| Compound | Space group | Case | Functional | Formation enthalpy [eV] |
|---|---|---|---|---|
| RbMg4O5 | Immm | neutral O vacancy, O-rich | ML-r²SCAN+rVV10 | 0.40 |